Surrogate-model predictions

| Crystal | Symmetry | System | Theory | Remark | Result |
|---|---|---|---|---|---|
| Si | Fd-3m | W migration by the interstitial mechanism, diamond-cubic, charge +1 | ML-r²SCAN | - | migration barrier 1.54 eV |
| zinc-blende InP | F-43m | Li on In's site next to interstitial F | ML-estimated HSE | shallow levels aren't counted | transition level ε(0/-) measured from the VBM 0.26 eV |
| theta-aluminum oxide | - | Al(i)-F(O) pair | surrogate HSE | - | pair binding energy for neutral pair from neutral constituents (positive = bound) 3.01 eV |
| zinc(II) selenide | - | K(i)-I(Se) pair | estimated HSE | - | pair binding energy for I(Se)[+] + K(i)[+] + 2 e⁻ → (I(Se)-K(i))[0] (positive = bound) -0.27 eV |
| monoclinic HfO2 | P21/c | La on Hf's site next to interstitial O | ML-estimated HSE | shallow levels aren't counted | transition level ε(-/3-) measured from the VBM 2.69 eV |
| zinc-blende GaSb | F-43m | La on Ga's site next to Mo on Ga's site | surrogate HSE | - | pair binding energy for neutral pair from neutral constituents (positive = bound) 0.1 eV |
| cobalt disilicide | No. 225 | migration of the Mo(Si)–V(Si) pair, fluorite-type | ML-predicted r²SCAN | - | migration barrier 2.14 eV |
| wurtzite AlN | P63mc | B on Al's site next to Re on Al's site | ML-estimated HSE | - | pair binding energy for E_F = E_v + E_g/2 (positive = bound) 0.3 eV |
| ordered Hf0.5Zr0.5O2 | No. 7 | diffusion of interstitial calcium, ordered ferroelectric, 2+ charge state | estimated r²SCAN | - | migration barrier 2.11 eV |
| tetragonal rutile stannic oxide | - | F(i)-Se(O) pair | estimated HSE | - | pair binding energy for Se(O)[0] + F(i)[-] → (Se(O)-F(i))[-] (positive = bound) 0.26 eV |
| gallium(III) phosphide | - | diffusion of interstitial palladium, neutral charge state | ML-predicted r²SCAN | - | migration barrier 0.47 eV |
| beta-silicon nitride | No. 176 | O(i)-Ca(Si) pair | estimated HSE | - | pair binding energy for neutral pair from neutral constituents (positive = bound) 1.66 eV |
| gallium(III) arsenide | - | Fe(i)-Cl(i) pair | estimated HSE | - | pair binding energy for Cl(i)[+] + Fe(i)[+] → (Cl(i)-Fe(i))[2+] (positive = bound) 0.03 eV |
| 2H-tungsten disulphide | No. 194 | H(i)-Se(S) pair | ML-predicted HSE | - | pair binding energy for neutral pair from neutral constituents (positive = bound) 0.01 eV |
| zircon-type ZrSiO4 | - | Li(Zr)-C(O) pair | estimated HSE | - | pair binding energy for C(O)[3+] + Li(Zr)[3-] → (C(O)-Li(Zr))[0] (positive = bound) 4.23 eV |
| CaF2 | Fm-3m | N migration by the vacancy mechanism, fluorite-type, on F's site, paired with a vacancy of F, charge -1 | ML-estimated HSE | - | migration barrier 1.45 eV |
| sinoite (disilicon dinitride oxide) | - | Cu(i)-V(Si) pair | ML-HSE | shallow levels aren't counted | transition level ε(+/0) measured from the VBM 1.52 eV |
| zinc(II) oxide | - | Sb(Zn)-Al(Zn) pair | ML-HSE | shallow levels aren't counted | transition level ε(4+/3+) measured down from the CBM 1.4 eV |
| beta-gallium(III) oxide | - | W(Ga)-Al(Ga) pair | estimated HSE | shallow levels aren't counted | transition level ε(+/0) measured from the VBM 3.54 eV |
| LAO | No. 167 | diffusion of interstitial nitrogen, rhombohedral, 1+ charge state | estimated r²SCAN | - | migration barrier 1.63 eV |
| gallium(III) nitride | - | V(N)-Re(Ga) pair | estimated HSE | shallow levels aren't counted | transition level ε(+/0) measured from the VBM 2.16 eV |
| InGaZnO4 | P2/m | B on In's site next to W on In's site, an ordered alloy | ML-predicted HSE | shallow levels aren't counted | transition level ε(2+/+) measured from the VBM 2.75 eV |
| alpha-SnO | P4/nmm | F on O's site next to Ta on Sn's site | surrogate HSE | - | pair binding energy for F(O)[+] + Ta(Sn)[+] → (F(O)-Ta(Sn))[2+] (positive = bound) -0.3 eV |
| A-lanthana | - | Zr(La)-Ba(La) pair | surrogate HSE | - | pair binding energy for n-type limit, E_F = E_c (positive = bound) 0.18 eV |
| 3C-silicon carbide | No. 216 | Mn(i)-N(Si) pair | ML-estimated HSE | - | pair binding energy for N(Si)[+] + Mn(i)[0] → (N(Si)-Mn(i))[+] (positive = bound) 1.65 eV |
| monoclinic zirconium dioxide | - | Na(Zr)-Al(Zr) pair | surrogate HSE | shallow levels aren't counted | transition level ε(2-/4-) measured from the VBM 2.17 eV |
| STO | No. 140 | diffusion of interstitial tellurium, tetragonal, 6+ charge state | surrogate r²SCAN | - | migration barrier 2.71 eV |
| boron arsenide | No. 216 | diffusion of interstitial bromine, zinc-blende, 1- charge state | ML-predicted HSE | - | migration barrier 1.57 eV |
| sphalerite (zinc sulphide) | - | Na(Zn)-Ca(Zn) pair | estimated HSE | shallow levels aren't counted | transition level ε(0/-) measured from the VBM 0.17 eV |
| α-quartz silicon dioxide | - | Be(i)-Y(Si) pair | estimated HSE | - | pair binding energy for neutral pair from neutral constituents (positive = bound) 4.16 eV |
| zinc-blende SiGe | F-43m | Br on Ge's site next to Ga on Si's site, an ordered alloy | estimated HSE | - | pair binding energy for Br(Ge)[2+] + Ga(Si)[-] → (Br(Ge)-Ga(Si))[+] (positive = bound) 1.15 eV |
| GeO2 | P3121 | Mo migration by the interstitial mechanism, α-quartz, charge +2 | ML-r²SCAN | - | migration barrier 1.34 eV |